Estimates from a network trained on simulations for materials that may not exist (not calculations)

In2ZrF6 in C2/m was studied in ML-r2SCAN meta-GGA, where its electron effective mass equals 0.72 m0.

pyrite CuS₂(100) on top of hexagonal WSe₂(0001) was studied in ML-r2SCAN+rVV10 (remark: this method failed a lab check), where its work of separation equals 0.33 J m⁻².

amorphous Fe87La13 oxide was studied in ML-r2SCAN+rVV10 (remark: a learned potential made the glass), where its formation energy equals -2.31 eV atom⁻¹.

Tm₁₂Ni₅C₁₅ in P-62m was studied in ML-r2SCAN meta-GGA, where its plasma energy equals 2.17 eV.

CsLiIn2Te2S2 in P-1 was studied in ML-r2SCAN and r2SCAN+rVV10, where its static εr equals 9.0.

Within ML-r2SCAN with hybrid band edges, a SiGe channel with an amorphous Be₀.₉Ti₀.₁O₁.₁ dielectric (remark: a learned potential made the glass; this method failed a lab check) is found to have a conduction band step from SiGe to Be₀.₉Ti₀.₁O₁.₁ of 2.11 eV.

Pd2Ga on AlGaN2(10-10) was studied in ML-r2SCAN with HSE06 band edges (remark: this method failed a lab check), where its n-type Schottky barrier height equals 2.20 eV.

orthorhombic GeSe(001) covered by B1 LaBi(100) was studied in ML-r2SCAN+rVV10 with HSE06 band edges (remark: this method failed a lab check), where its n-type Schottky barrier height equals 0.77 eV.

amorphous Ga₀.₆₆P₀.₂Zr₀.₁₄O₁.₇₇ was studied in ML-r2SCAN with HSE06's shift (remark: a learned potential made the glass; this method failed a lab check), where its predicted Tauc gap equals 4.80 eV.

The (112) face of Ag₂ScRuO₅ in I4mm was studied in ML-r2SCAN meta-GGA, where its surface energy equals 0.90 J m⁻².

Within ML-r2SCAN+rVV10 with HSE06 band edges, K(110) on LaScO3(001) (orthorhombic perovskite structure) is found to have an n-type Schottky barrier height of 1.51 eV.

The (0001) face of Ac₃₂O₉N₂₇ in R-3m was studied in ML-r2SCAN meta-GGA, where its surface energy equals 0.66 J m⁻².

Within ML-r2SCAN+rVV10, tetragonal SrO₂(001) on top of tetragonal InPS₄(100) (remark: this method failed a lab check) is found to have a work of separation of 0.20 J m⁻².

body-centered cubic Li(110) on top of monoclinic Y₂SiO₅(20-1) was studied in ML-r2SCAN+rVV10 (remark: this method failed a lab check), where its work of separation equals 1.11 J m⁻².

Within ML-r2SCAN meta-GGA, Hf3NbO in Pm-3m is found to have a plasma energy of 4.73 eV.

the BaTi₀.₂₅Hf₀.₇₅O₃–Pb₀.₅Ca₀.₅ZrO₃ heterointerface on a (001) LaYO₃ substrate was studied in an ML model of a dielectric-dependent hybrid+SOC (remark: this method failed a lab check), where its conduction band step from BaHf₀.₇₅Ti₀.₂₅O₃ to Ca₀.₅Pb₀.₅ZrO₃ equals 1.01 eV.

Within ML-r2SCAN meta-GGA, TiMo₂ in I4/mmm is found to have a plasma energy of 6.11 eV.

Ba₂Mg₂Ti₆SeO₁₈ in Cm was studied in ML-HSE06 hybrid DFT, where its ε_inf equals 4.29.

the amorphous ZrO₂/AlMg interface, with 4.5 interfacial O atoms per nm² was studied in ML-r2SCAN meta-GGA (remark: a learned potential made the glass), where its unrelaxed W_sep equals 3.49 J m⁻².

Within ML-r2SCAN meta-GGA, the dilute limit of Mg doping in bcc tantalum is found to have a heat of solution ΔH_sol from the pure element of 1.17 eV.

Nb3Se4 on SiGe(110) was studied in ML-r2SCAN with HSE06 band edges (remark: this method failed a lab check), where its n-type Schottky barrier height equals 0.58 eV.

Within ML-HSE06 hybrid DFT, a vacancy on the S sublattice in Y₄O₄S₃ in Amm2 (remark: further charges may be stable) is found to have a (0/-) defect level above the top of the valence band of 2.45 eV.

Within ML-r2SCAN+rVV10, bilayer MnCl2 (remark: this method failed a lab check) is found to have a work of separation of 0.188 J m⁻².

Within ML-r2SCAN+rVV10, the (001) face of GdZnSi₃ in I4mm is found to have a surface energy of 0.95 J m⁻².